Estimates from a network trained on simulations (not simulated directly)

We ran ML-r2SCAN with HSE06 band edges on C substituting for N in Ca2Li4MgN6Si2 (space group C2/m, monoclinic) (remark: further charges may be stable) and found that its E(+/0) - E_VBM is 0.50 eV.